- monolayer α-In2Se3 (octahedral In down) on TaSe2: ML-r²SCAN+rVV10 unrelaxed separation energy per unit area 0.24 J/m^2
- monolayer MoS<sub>2</sub>/Tl(0001): ML-r²SCAN+rVV10 unrelaxed separation energy per unit area 0.50 J/m^2
- monolayer phosphorene on TiN(110): ML-r²SCAN+rVV10 unrelaxed separation energy per unit area 2.02 J/m^2
- monolayer ZrNCl/Pt(110): ML-r²SCAN+rVV10 unrelaxed separation energy per unit area 0.55 J/m^2
- monolayer BiOCl/Co(0001): ML-r²SCAN+rVV10 unrelaxed separation energy per unit area 0.46 J/m^2
- monolayer SnS<sub>2</sub>/W(100): ML-r²SCAN+rVV10 unrelaxed separation energy per unit area 7.99 J/m^2
- monolayer GaS/Ga(010): ML-r²SCAN+rVV10 unrelaxed separation energy per unit area 0.23 J/m^2
- monolayer BiOI/Cd(10-10): ML-r²SCAN+rVV10 unrelaxed separation energy per unit area 0.30 J/m^2
- monolayer GaTe/HfTe<sub>2</sub>: ML-r²SCAN+rVV10 unrelaxed separation energy per unit area 0.23 J/m^2
- monolayer ZrS<sub>2</sub>/TaN(110): ML-r²SCAN+rVV10 unrelaxed separation energy per unit area 2.23 J/m^2
- monolayer h-BN on Pd(100): ML-r²SCAN+rVV10 unrelaxed separation energy per unit area 0.62 J/m^2
- monolayer MoSe<sub>2</sub>/IrO<sub>2</sub>(110): ML-r²SCAN+rVV10 unrelaxed separation energy per unit area 0.51 J/m^2
- monolayer MoS<sub>2</sub>/Cu(100): ML-r²SCAN+rVV10 unrelaxed separation energy per unit area 1.12 J/m^2
- monolayer PbI<sub>2</sub>/Sb(01-12): ML-r²SCAN+rVV10 unrelaxed separation energy per unit area 0.23 J/m^2
- monolayer α-In2Se3 (tetrahedral In down) on HfN(100): ML-r²SCAN+rVV10 unrelaxed separation energy per unit area 2.12 J/m^2
- monolayer PtSe2 on Au(100): ML-r²SCAN+rVV10 unrelaxed separation energy per unit area 0.90 J/m^2